Calculated results with some random noise added

HfZrO$_{4}$ in Pc, aluminum-nitrogen pair (Al$_{\mathrm{Hf}}$–N$_{\mathrm{O}}$), an ordered alloy by approximate DFT-HSE06 (remark: the host may rearrange around Al_Hf–N_O(+6); Al_Hf–N_O(+6) may not be converged; the host may rearrange around Al_Hf(+1); the host may rearrange around N_O(+5); N_O(+5) may not be converged) → binding energy of the complex for Al$_{\mathrm{Hf}}^{+}$ + N$_{\mathrm{O}}^{5+}$ → (Al$_{\mathrm{Hf}}$-N$_{\mathrm{O}}$)$^{6+}$ (energy cost of separating the pair) 3.28 eV
4H-SiC, magnesium-silicon pair (Mg$_{\mathrm{Si}}$–Si$_{\mathrm{C}}$) by approximate DFT-HSE06 → binding energy of the complex for Fermi energy at the conduction band edge (energy cost of separating the pair) -0.06 eV
HfO2 in Pca21, C on O's site next to Zr on Hf's site by approximate DFT-HSE06 (remark: C_O–Zr_Hf(+6) has rearranged away from the named sites; the host may rearrange around C_O–Zr_Hf(+6); C_O–Zr_Hf(+6) may not be converged; the host may rearrange around C_O–Zr_Hf(+4); C_O–Zr_Hf(+4) may not be converged) → (6+/4+) charge transition level above the VBM 2.56 eV
alpha-Al$_{2}$O$_{3}$ in R$\bar{3}$c, titanium-zinc pair (Ti$_{\mathrm{Al}}$–Zn$_{\mathrm{Al}}$) by approximate DFT-HSE06 → (+/0) charge transition level above the VBM 0.37 eV
monoclinic ZrO$_{2}$, fluorine-hydrogen pair (F$_{\mathrm{O}}$–H$_{\mathrm{i}}$) by approximate DFT-HSE06 (remark: at or just beyond a band edge in HSE06) → (0/2-) charge transition level above the VBM 5.34 eV
wurtzite AlN in P63mc, Ca on Al's site next to a vacancy of Al by approximate DFT-HSE06 (remark: the host may rearrange around Ca_Al–v_Al(0); Ca_Al–v_Al can rearrange into a lower defect; v_Al can rearrange into a lower defect) → binding energy of the complex for Ca$_{\mathrm{Al}}^{0}$ + v$_{\mathrm{Al}}^{0}$ → (Ca$_{\mathrm{Al}}$-v$_{\mathrm{Al}}$)$^{0}$ (energy cost of separating the pair) 1.72 eV
rhombohedral LaAlO$_{3}$, phosphorus interstitial migration, -1 charge state by approximate DFT-r2SCAN (remark: r2SCAN's barrier changed by -0.32 eV from the smaller supercell to the larger, so it may not be converged in the cell's size) → barrier to long-range migration in three dimensions 1.17 eV